{"formula": "Co3 La1 Y1", "sg": "Pmma", "xc": "ML-r²SCAN", "phonon-limited resistivity at 300 K [μΩ cm]": 71}
{"formula": "B3 Ta5", "sg": "I4/mcm", "xc": "ML-r²SCAN", "phonon-limited resistivity at 300 K [μΩ cm]": 25.7}
{"formula": "Al1 Ca4 Ni8 Sn3 V8", "sg": "Cmmm", "xc": "ML-r²SCAN", "phonon-limited resistivity at 300 K [μΩ cm]": 109}
{"formula": "Ac2 Al2 Sr1", "sg": "I4/mmm", "xc": "ML-PBEsol + spin-orbit coupling", "phonon-limited resistivity at 300 K [μΩ cm]": 93}